Estimated by a model fitted to DFT

According to ML-estimated HSE06, Mn on Hf's site next to interstitial Cr in monoclinic HfO2 in P21/c has an Eb ((Mn_Hf-Crᵢ)[0] formed from Mn_Hf[−] + Crᵢ[+], energy cost of separating the pair) of 1.93 eV.